Estimates, from a fitted model

# ML-estimated dielectric constant
AsFO2, 7.3
samarium titanium niobium oxide SmTiNbO6, 33.5
barium zinc ruthenium oxide Ba2ZnRu2O7 (P-421m, tetragonal), 16.8
Ba2CoO13Si5, 7.6
cobalt magnesium oxide Co0.2Mg0.8O, 10.4
CeSiTaO6, 22.6
Sm3.6Lu0.4Si2S3O7, 15.0
B3Ba4ErO10, 11.6
Cl3H6N2Y, 6.3
AlH6BrO3.97S0.03, 5.1
chromium tungsten oxide CrW2O10, 14.9
ClInO, 8.8
potassium gallium sulfide KGaS2, 8.5
beryllium magnesium oxide Be0.24Mg0.76O, 9.7
C2S19Si3Tb6, 12.0
DyNaO6Si2, 8.2
Al9B2CeSe18, 9.8
sodium terbium tungsten sulfide Na5TbW4S16, 9.6
strontium samarium niobium oxide Sr2SmNbO6 (C2/m, monoclinic), 31.3
As2Mg3P2Y2, 17.1
hafnium cobalt oxide HfCoO3, 17.8
Ba1.95Ce0.018O6.036SmSr0.05Ta, 38.4
BrH3Sr2, 9.8
strontium tantalum sulfide SrTa4S11, 29.4